Sc$_3$Ta$_2$S$_{10}$ (C2/m) by ML-DFT-r2SCAN → mean vibrational frequency 220 cm^-1
AlAsS$_4$ (R3m) by ML-r2SCAN+rVV10 → mean vibrational frequency 245 cm^-1
Ti2Au2AlSb (I-42d) by ML-DFT-r2SCAN → mean vibrational frequency 178 cm^-1
Ba$_2$Fe$_3$O$_4$F$_2$ (I4/mmm) by ML-DFT-r2SCAN → mean vibrational frequency 242 cm^-1
SrTiF6 (P-1) by ML-DFT-r2SCAN → mean vibrational frequency 285 cm^-1
ScPt$_2$B$_2$ (I4/mmm) by ML-DFT-r2SCAN → mean vibrational frequency 289 cm^-1
PtBi$_5$ (Cm) by ML-DFT-r2SCAN → mean vibrational frequency 72.7 cm^-1
CaGe(AlO$_3$)$_2$ (R$\bar{3}$) by ML-DFT-r2SCAN → mean vibrational frequency 441 cm^-1
RbV(SO4)2 (R-3) by ML-r2SCAN+U → mean vibrational frequency 489 cm^-1
Zn$_2$CuO$_2$F$_2$ (I4/mmm) by ML-DFT-r2SCAN → mean vibrational frequency 281 cm^-1
Sr$_7$CoRh$_8$Te$_8$O$_{48}$ (P1) by ML-DFT-r2SCAN → mean vibrational frequency 368 cm^-1
K$_7$TaNb$_6$O$_{21}$ (R3) by ML-DFT-r2SCAN → mean vibrational frequency 327 cm^-1